# Approximate values from a learned model for materials that may not exist

ML-r2SCAN+rVV10 run on La2InSi2 [P4/mbm], (201) surface finished: E_surf = 1.1 J m-2
ML-r²SCAN run on InRuTm₂(102) surface [P4/mmm, #123] finished: E_surf = 1.3 J m-2